Machine-learning estimates, not calculations

P63/mmc BN(0001) on Pnma BaSi2O5(100) by ML-estimated r2SCAN+rVV10 => ideal work of separation (W_sep) 0.3 J/m2
film of FeCo(110) on PtTe(0001) by ML-estimated r2SCAN+rVV10 => ideal work of separation (W_sep) 1.9 J/m2
film of Cu3Au(100) on LaGa2(0001) by ML-estimated r2SCAN+rVV10 => ideal work of separation (W_sep) 2.9 J/m2
film of SrAgP(0001) on PbS(111) by ML-estimated r2SCAN+rVV10 => ideal work of separation (W_sep) 2.1 J/m2
P21/m Ir4Si5(100) on R-3m GaGeTe(0001) by ML-estimated r2SCAN+rVV10 (remark: this method failed a lab check: work of separation) => ideal work of separation (W_sep) 0.5 J/m2
Pt(001)/YF3(111) (β-YF3 type) by ML-estimated r2SCAN+rVV10 (remark: this method failed a lab check: a work of adhesion's change between two substrates) => separation work 0.6 J/m2
film of V3Sn(111) on LaSn3(111) by ML-estimated r2SCAN+rVV10 => ideal work of separation (W_sep) 2.8 J/m2
film of hexagonal NbN(10-12) on Au(111) by ML-estimated r2SCAN+rVV10 => ideal work of separation (W_sep) 3.5 J/m2
film of Nb3Sn(110) on Cr3C2(001) by ML-estimated r2SCAN+rVV10 => ideal work of separation (W_sep) 4.7 J/m2
Fm-3m CoO(100) on R-3m CuGaO2(01-12) by ML-estimated r2SCAN+rVV10 => ideal work of separation (W_sep) 1.8 J/m2
C2/m Gd3BiO3(20-1) on R3m InSe(0001) by ML-estimated r2SCAN+rVV10 => ideal work of separation (W_sep) 0.8 J/m2
film of ThCl4(001) on RbGeI3(110) by ML-estimated r2SCAN+rVV10 => ideal work of separation (W_sep) 0.2 J/m2
film of CaAg(001) on SrHg(111) by ML-estimated r2SCAN+rVV10 => ideal work of separation (W_sep) 1.3 J/m2
film of Ru2Si(010) on PdCu3(110) by ML-estimated r2SCAN+rVV10 => ideal work of separation (W_sep) 3.5 J/m2
film of TaS2(0001) on SrHg(100) by ML-estimated r2SCAN+rVV10 => ideal work of separation (W_sep) 2.4 J/m2
film of Ru(0001) on PrMg(111) by ML-estimated r2SCAN+rVV10 => ideal work of separation (W_sep) 3.6 J/m2
film of Na3P(0001) on SrCaGe(001) by ML-estimated r2SCAN+rVV10 => ideal work of separation (W_sep) 0.9 J/m2
film of W2C(101) on MoGe2(001) by ML-estimated r2SCAN+rVV10 => ideal work of separation (W_sep) 4.6 J/m2
Ce(001)/VSi2(11−21) (C40 type) by ML-estimated r2SCAN+rVV10 (remark: this method has passed no lab check, and failed one on pairs that react) => separation work 3 J/m2
I4/mcm Mo5Ge3(110) on R-3c AlF3(11-20) by ML-estimated r2SCAN+rVV10 (remark: this method failed a lab check: work of separation) => ideal work of separation (W_sep) 0.7 J/m2
film of HfSi(001) on SrGa4(101) by ML-estimated r2SCAN+rVV10 => ideal work of separation (W_sep) 2 J/m2
Fm-3m Rh(110) on Cmcm YGe3(001) by ML-estimated r2SCAN+rVV10 => ideal work of separation (W_sep) 3.9 J/m2
film of GaPO4(10-12) on BeS(110) by ML-estimated r2SCAN+rVV10 => ideal work of separation (W_sep) 1.1 J/m2
film of NiO(100) on NaBr(100) by ML-estimated r2SCAN+rVV10 => ideal work of separation (W_sep) 0.4 J/m2